# Predictions of a model fitted to DFT (not first-principles results)

ML-r2SCAN+rVV10 run on Ca7Lu6Nb2O21 [Pc] finished: predicted band gap = 3.7 eV
ML-r²SCAN run on Zr9Tl15O11 [F-43m] finished: formation energy = -1.7 eV/atom
ML-r2SCAN+rVV10 run on Pd (001) on orthorhombic perovskite-structured LaGaO3 (100) (remark: this method failed a lab check) finished: work of separation = 1.5 J/m²
ML-r²SCAN run on Rb2Ge2Se5 [Cm], neutral rubidium vacancy (V(Rb)), Rb-rich finished: formation energy = 3.9 eV
ML-r²SCAN run on Zr3Mo4 [R-3m], (10-10) surface finished: work function = 3.5 eV
ML-r2SCAN with HSE06 band edges run on FeSbS [P21/c], N on S's site (remark: further charges may be stable) finished: transition level above valence band (0/-1) = 0.9 eV
ML-r²SCAN run on amorphous C39Co22Ti39 (remark: a learned potential made the glass) finished: formation energy = -0.3 eV/atom
ML-r2SCAN+rVV10 with HSE06 band edges run on cubic Sc2O3 (100)/cubic SrO (100) interface, coincidence cell 2 finished: valence offset (film less substrate) = -0.9 eV